Estimates, from a fitted model

# ML-estimated band gap [electron-volts]
Na<sub>2</sub>MgGeS<sub>4</sub>: 3.57
cesium gadolinium selenide (CsGdSe<sub>4</sub>): 1.67
Ag<sub>2</sub>Cd<sub>3</sub>(SnS<sub>4</sub>)<sub>2</sub>: 1.90
SrNa<sub>2</sub>Sn<sub>0.85</sub>Ba<sub>0.15</sub>S<sub>4</sub>: 3.04
Sr<sub>2</sub>MnCu<sub>2</sub>Se<sub>2</sub>O<sub>2</sub>: 1.69
cesium mercury oxide (Cs<sub>2</sub>Hg<sub>3</sub>O<sub>4</sub>) (Ibam): 2.69
ScAg3O3: 2.14
NiC2(ON)2: 3.43
MnC3ClN3: 4.44
RbS<sub>2</sub>(IO<sub>3</sub>)<sub>3</sub>: 3.20
BaNaSbO3: 3.28
La2Tl4Se5: 1.55
NiGa2Te4: 0.56
Nb<sub>2</sub>Tl<sub>15</sub>Sn<sub>3</sub>AsS<sub>23</sub>: 1.76
cesium lanthanum zinc selenide (CsLaZnSe<sub>3</sub>) (Cmcm): 2.81
MnH4NO4: 3.65
KGa<sub>0.99</sub>Ti<sub>0.01</sub>Se<sub>2</sub>O<sub>6</sub> (Pnma): 5.08
C<sub>0.1</sub>N<sub>0.9</sub>: 5.30
YBi<sub>2</sub>HO<sub>4</sub>: 2.43
AgP<sub>12</sub>Os<sub>4</sub>: 0.87
Ga1.82Cu0.18S2.65: 2.56
Rb2SnGe3S8: 2.65
nickel zinc oxide (Ni<sub>0.1</sub>Zn<sub>0.9</sub>O) (Fm-3m): 3.46
CdSe0.07Te0.93: 1.44
CuHgPS<sub>3</sub>: 2.06
Mo<sub>0.98</sub>Sb<sub>0.02</sub>S<sub>2</sub>: 1.83
CdAg<sub>2</sub>SiSe<sub>4</sub>: 2.01
silver cesium chromium telluride (Ag<sub>0.97</sub>Cs<sub>0.03</sub>CrTe<sub>2</sub>): 0.05
Sb0.9Bi0.1SeI: 1.53
sodium lithium chromium oxide (Na<sub>0.6</sub>Li<sub>0.4</sub>CrO<sub>2</sub>): 3.07
KCa<sub>2</sub>Nb<sub>2.97</sub>Sb<sub>0.03</sub>O<sub>10</sub>: 3.50
RbGdCdSe3: 2.71